crystal, symmetry, system, theory, result
ordered EuAl0.5Ga1.5(010) surface, Fmmm, -, ML-DFT-r2SCAN, direction-averaged surface stress (tensile positive) 0.07 N/m
LaNb3S6(10-11) surface, P6_3/mcm, -, ML-DFT-r2SCAN, predicted forbidden gap width at the crystal surface 0.02 eV
ordered Ga0.2Al0.8P, Imm2, -, ML-r2SCAN+rVV10 and r2SCAN, elastic stiffness constant C11 175 GPa
InYO(PO4), P-1, -, ML-r2SCAN+U shifted to the HSE06 gap, predicted optical absorption onset relative to E_g 0.228 eV
Mg7Nb8NiSn4O32(100) surface, P4/mmm, from the bulk band edges, ML-DFT-r2SCAN, conduction band minimum below the vacuum level 3.43 eV
CaRuF6, R-3, -, ML-r2SCAN and HSE06, ionic dielectric constant 2.85
C20H16Br4O16Pr2, P-1, -, ML-r2SCAN+rVV10, B/G ratio 2.34
Ga2TeS2, I41md, -, ML-r2SCAN+rVV10, "constant-volume specific heat (Cv, 298 K) 0.339 kJ/(kg K)"
VCoPt, Cmcm, "neutral Pt vacancy defect, platinum chemical potential at its upper limit", ML-DFT-r2SCAN, unrelaxed defect formation energy 2.87 eV
SrFeSbO6, P312, -, ML-DFT-r2SCAN, predicted minimum vertical band gap in the presence of SOC 1.53 eV
KCaF3, Pnma, -, ML-DFT-HSE06, predicted band gap in the presence of spin-orbit coupling 8.80 eV
MgTi2ZnRu2Rh2, P6_3mc, -, ML-DFT-r2SCAN, root mean square (RMS) electron velocity on the Fermi surface 3.28 ×10⁵ m/s
LaMg3Ni8, Imm2, -, ML-DFT-r2SCAN, spin polarisation at the Fermi level -41 %
RbScZnTe3, Cmcm, -, ML-r2SCAN+rVV10 and r2SCAN, frequency of the most intense IR-active phonon 133 cm-1
Ca24Zr3MnO32, Fm-3m, -, ML-r2SCAN+U+rVV10, predicted minimum direct energy gap 2.81 eV
Ti8Sn5As, I-4, -, ML-DFT-r2SCAN, DOS at E_F with SOC 0.612 per eV per atom
Sc2ZnS4, P2_1/m, -, ML-DFT-r2SCAN, hole DOS effective mass 0.85 mₑ
film of Sc5Ge3 (10-10) (P6_3/mcm) on UO3 (100) (Pm-3m), -, -, ML-r2SCAN+rVV10, smallest cross-interface atomic separation 2.03 Å
C8H10Cl2CrN4O2, C2/c, -, ML-r2SCAN+rVV10, ΔE to next VB (same spin) 0.003 eV
Rh2AuSn4, R-3m, -, ML-DFT-r2SCAN, "optical dielectric constant (real part, 633 nm) -0.7"
Pb2Ni(OH)6, P2_1/c, -, ML-r2SCAN+U, magnetisation μ_0M 0.018 T
LaNiRuGa2, I-4m2, -, ML-DFT-r2SCAN, Poisson ratio 0.315
SnTcCl6, C2, -, ML-r2SCAN+U+rVV10 shifted to the HSE06 gap, optical birefringence at 589 nm 0.26
BaGdO, P2_1/m, -, ML-r2SCAN+rVV10, bare Drude plasma energy 1.86 eV
Ge4O9, R-3, 300 K, ML-r2SCAN+rVV10, κ-weighted median phonon relaxation time 11.7 ps
SrCaAuSb, F-43m, -, ML-r2SCAN and r2SCAN+rVV10, sub-gap reflectivity R 0.464
V2W3Zn4, P-3m1, -, ML-DFT-r2SCAN, electrical resistivity times electron mean free path (ρ·λ) for transport along the best axis 18.8 ×10⁻¹⁶ Ω m²
Cs2KLiIn3H8Br3, I-4, -, ML-r2SCAN+rVV10, splitting of the top two valence bands 0.982 eV
BaLiTl2BiF9, C2, -, ML-r2SCAN+SOC, spin-orbit-induced spin splitting in the valence band 7.20 meV
PtInGe, C2/m, -, ML-DFT-r2SCAN, reflectivity at the bottom of the spectral dip 52.4 %
PbYAgSe3, Cmcm, -, ML-r2SCAN+rVV10, electron mass parallel to the c-axis 0.91 mₑ
Sr3GaRhO6, R-3c, 300 K, ML-DFT-r2SCAN, 4ph percentage of the scattering rate of heat-carrying modes 9.6